Estimates for ideal, clean interfaces

surrogate r2SCAN+rVV10 predicts that PtF₄(010) (Fdd2) covered by ZrRh₃(111) (Pm-3m) (remark: this method failed a lab check: work of separation) has a work of separation of 4.23 J m-2.
surrogate r2SCAN+rVV10 predicts that Fm-3m YH2(110) on I4/mcm Hf2Ge(112) has a work of separation of 2.34 J m-2.